Predictions of a model fitted to DFT (not calculations)

ML-DFT (r2SCAN) run on Mg2AlCuRh12 (P4/mmm, no. 123) finished: T_vis of a 10 nm film = 17.3 %